Properties predicted by machine learning

Pt (001) coating on Ta-terminated tungsten carbide-type TaN (0001) by ML-r2SCAN+rVV10 (remark: this method failed a lab check) => interfacial work of separation 6.49 J/m^2
NaCaAlF6 (P321) by ML-r2SCAN (remark: without LO-TO splitting) => ω_max(Γ) 635 cm-1
Cu (Fm-3m), dilute Ge solute by ML-r2SCAN => enthalpy of solution from the pure element 0.05 eV
Rb2Tl4InSnS6 (P-1) by ML-r2SCAN+rVV10 => shear modulus 8.3 GPa